# Machine-learning estimates for possibly hypothetical materials (not first-principles results)

Calculations on Ca<sub>6</sub>Al<sub>3</sub>Ga<sub>3</sub>N<sub>10</sub> [P-1, No. 2] (at T = 300 K) with ML-r2SCAN meta-GGA yield a four-phonon share of heat-carrying phonon scattering in per cent of 8.1. With ML-r2SCAN meta-GGA, we obtain for Ca<sub>2</sub>WO<sub>5</sub> [Cc, No. 9] (at T = 300 K) a four-phonon share of heat-carrying phonon scattering in per cent of 6.6. With ML-r2SCAN meta-GGA, we obtain for Ga4SiO8 [C2/m] (at 300 K) a four-phonon share of heat-carrying phonon scattering in per cent of 5.10. Calculations on Am<sub>4</sub>Zr<sub>3</sub>TiO<sub>14</sub> [R-3m, No. 166] (at T = 300 K) with ML-r2SCAN meta-GGA yield a four-phonon share of heat-carrying phonon scattering in per cent of 12.3. With ML-r2SCAN meta-GGA, we obtain for DyAsSe [Pnma, No. 62] (at T = 300 K) a four-phonon share of heat-carrying phonon scattering in per cent of 8.6. With ML-r²SCAN+rVV10, we obtain for K<sub>2</sub>CdSnS<sub>2</sub>O<sub>2</sub> [C2, No. 5] (at T = 300 K) a four-phonon share of heat-carrying phonon scattering in per cent of 17.2. Calculations on Ca4GeSb3F27 [Pmc21] (at 300 K) with ML-r2SCAN meta-GGA yield a four-phonon share of heat-carrying phonon scattering in per cent of 24.5. With ML-r²SCAN+U+rVV10, we obtain for ZnCl<sub>2</sub> [R-3m, No. 166] (at T = 300 K) a four-phonon share of heat-carrying phonon scattering in per cent of 10.7. Calculations on Cu3GePbO7 [P-1] (at 300 K) with ML-r²SCAN+U yield a four-phonon share of heat-carrying phonon scattering in per cent of 11.9. Calculations on NaMgN [F-43m, No. 216] (at T = 300 K) with ML-r2SCAN meta-GGA yield a four-phonon share of heat-carrying phonon scattering in per cent of 9.8. With ML-r2SCAN meta-GGA, we obtain for Mg<sub>12</sub>Te<sub>3</sub>C<sub>12</sub>Se [P-6m2, No. 187] (at T = 300 K) a four-phonon share of heat-carrying phonon scattering in per cent of 10.8. Calculations on Ag<sub>2</sub>HgGeTe<sub>3</sub>Se [Cm, No. 8] (at T = 300 K) with ML-r²SCAN+rVV10 yield a four-phonon share of heat-carrying phonon scattering in per cent of 35.0. With ML-r2SCAN meta-GGA, we obtain for DyScSe3 [Ibca] (at 300 K) a four-phonon share of heat-carrying phonon scattering in per cent of 5.42. Calculations on Sr6YAl(BO3)6 [R-3] (at 300 K) with ML-r2SCAN meta-GGA yield a four-phonon share of heat-carrying phonon scattering in per cent of 7.2. Calculations on Ba2GdF7 [P21/c] (at 300 K) with ML-r²SCAN+rVV10 yield a four-phonon share of heat-carrying phonon scattering in per cent of 10.4. Calculations on Ba2SrCuCr2F14 [C2/c] (at 300 K) with ML-r²SCAN+U yield a four-phonon share of heat-carrying phonon scattering in per cent of 12.2. Calculations on Sr<sub>2</sub>PbSe<sub>3</sub>F<sub>2</sub> [Pnma, No. 62] (at T = 300 K) with ML-r2SCAN meta-GGA yield a four-phonon share of heat-carrying phonon scattering in per cent of 10.9. With ML-r2SCAN meta-GGA, we obtain for La<sub>2</sub>Zn(SO<sub>4</sub>)<sub>2</sub>(TeO<sub>3</sub>)<sub>2</sub> [P-1, No. 2] (at T = 300 K) a four-phonon share of heat-carrying phonon scattering in per cent of 31.0. With ML-r²SCAN+rVV10, we obtain for ZnSnSiS<sub>4</sub> [P2<sub>1</sub>/m, No. 11] (at T = 300 K) a four-phonon share of heat-carrying phonon scattering in per cent of 17.0. Calculations on Al2Te2S [Cc] (at 300 K) with ML-r²SCAN+rVV10 yield a four-phonon share of heat-carrying phonon scattering in per cent of 10.9. Calculations on V2CuAgO6 [Pnma] (at 300 K) with ML-r2SCAN meta-GGA yield a four-phonon share of heat-carrying phonon scattering in per cent of 17.3. With ML-r2SCAN meta-GGA, we obtain for LiAsO<sub>2</sub> [Pnma, No. 62] (at T = 300 K) a four-phonon share of heat-carrying phonon scattering in per cent of 12.7. Calculations on InPbTaO6 [P-31c] (at 300 K) with ML-r2SCAN meta-GGA yield a four-phonon share of heat-carrying phonon scattering in per cent of 4.84. With ML-r2SCAN meta-GGA, we obtain for CdIn<sub>2</sub>S<sub>4</sub> [P-1, No. 2] (at T = 300 K) a four-phonon share of heat-carrying phonon scattering in per cent of 12.9.